A fitted model's guesses for real and hypothetical materials

- a-(Y2O3)0.509(La2O3)0.246(SiO2)0.246: ML-DFT (r2SCAN) (remark: a learned potential made the glass) formation energy E_f -3.47 eV per atom